crystal & space group & method & average electron effective mass [m_e] \\
\hline
Sc2S3 & I41/amd, tetragonal & ML-DFT (r2SCAN) & 0.5 \\